Output of a DFT surrogate for materials that may not exist:

LiGaSi7P2 [P2_1/c] | ML-HSE06 | estimated least direct gap: 1.18 eV
Ba3Pd4Be4 [P6/mmm] | ML-r2SCAN | highest plasma frequency: 4.13 eV
YMnCl7 [P2_1/c] | ML-r²SCAN+U | elastic constant (C11): 38 GPa
Hg4B6O12S [I-43m] | ML-r2SCAN | hole density of states mass: 13.8 m_e
La2Ni4Sb3As [P-4m2] | ML-r2SCAN | reflectance (650 nm): 48.4 %
Na3Ba2NbN4 [P-1] | ML-r2SCAN | hole Frohlich coupling: 4.9
MnInAlS4 [Imma] | ML-r2SCAN | ionic permittivity: 6.3
PtSe2(0001) on MoSe2(0001) | ML-r²SCAN+rVV10 | shortest distance across: 3.47 Å
MoZn2B4 [Immm] | ML-r2SCAN | largest atomic moment: 0.322 μB
FrPtScO4 [P4_122] | ML-r2SCAN | Young's modulus: 100 GPa
SrTlAsO [P63mc], at 300 K | ML-r2SCAN | median lifetime (heat carriers): 11.3 ps
Be4SiC3 [P-4m2] | ML-r2SCAN | highest phonon frequency: 1037 cm-1